These calculated values have been blurred a little, so none is exact.

For magnesium incorporated on the gallium sublattice next to magnesium incorporated on the gallium sublattice (Mg_Ga–Mg_Ga) in gallium(III) arsenide, approximate HSE06 hybrid DFT gives the binding energy E_b for neutral defects (positive = bound) as about -0.2 eV.
The value we adopt for the approximate HSE06 hybrid DFT binding energy E_b for neutral defects (positive = bound) of an oxygen self-interstitial next to silicon incorporated on the gallium sublattice (O_i–Si_Ga) in monoclinic IGZO (P2/m, No. 10, atomically ordered alloy) is 0.98 eV.
Based on approximate HSE06 hybrid DFT, the binding energy E_b for neutral defects (positive = bound) for F on O's site next to Ge on Ga's site in beta-Ga2O3 (C2/m) is estimated at about 0.20 eV.
Estimated binding energy E_b for neutral defects (positive = bound) for an oxygen vacancy next to aluminum incorporated on the magnesium sublattice (V_O–Al_Mg) in magnesia (approximate HSE06 hybrid DFT): 0.18 eV.
The approximate HSE06 hybrid DFT binding energy E_b for neutral defects (positive = bound) for Al on Si's site next to interstitial H in Si2N2O (Cmc21) is 4.95 eV.
According to approximate HSE06 hybrid DFT, the binding energy E_b for neutral defects (positive = bound) for zirconium incorporated on the gallium sublattice next to chlorine incorporated on the oxygen sublattice (Zr_Ga–Cl_O) in β-gallia equals about -0.6 eV.
The approximate HSE06 hybrid DFT value of the binding energy E_b for neutral defects (positive = bound) for F on O's site next to interstitial H in monoclinic HfO2 (P21/c) is 2.96 eV.
In this work, the binding energy E_b for neutral defects (positive = bound) for the lithium interstitial next to scandium incorporated on the hafnium sublattice (Li_i–Sc_Hf) in monoclinic hafnium dioxide (P21/c, No. 14) at the approximate HSE06 hybrid DFT level is about 5.67 eV.
For La on Zr's site next to N on O's site in monoclinic ZrO2 (P21/c), approximate HSE06 hybrid DFT gives the binding energy E_b for neutral defects (positive = bound) as 2.04 eV.
For a carbon self-interstitial next to gallium incorporated on the silicon sublattice (C_i–Ga_Si) in 4H-silicon carbide (P63mc, No. 186), the binding energy E_b for neutral defects (positive = bound) at the approximate HSE06 hybrid DFT level of theory is about 2.16 eV.
Checked the approximate HSE06 hybrid DFT binding energy E_b for neutral defects (positive = bound) for In on Si's site next to Sn on Si's site in diamond cubic Si (Fd-3m) and got about -0.06 eV.
Here the binding energy E_b for neutral defects (positive = bound) for La on Hf's site next to La on Hf's site in HfSiO4 (I41/amd) is given by approximate HSE06 hybrid DFT as about -0.11 eV.
The approximate HSE06 hybrid DFT prediction for the binding energy E_b for neutral defects (positive = bound) of an indium vacancy next to zirconium incorporated on the indium sublattice (V_In–Zr_In) in bixbyite indium sesquioxide is about 1.32 eV.
Turning to a silicon vacancy next to phosphorus incorporated on the silicon sublattice (V_Si–P_Si) in zincblende Si0.5Ge0.5 (F-43m, No. 216, atomically ordered alloy) (remark: P_Si–v_Si can rearrange into a lower defect; P_Si(+1) can rearrange into a lower defect), the approximate HSE06 hybrid DFT binding energy E_b for neutral defects (positive = bound) amounts to about 0.97 eV.
Here the binding energy E_b for neutral defects (positive = bound) for the oxygen interstitial next to a substitutional aluminum impurity (O_i–Al_Si) in silicon is given by approximate HSE06 hybrid DFT as 0.6 eV.
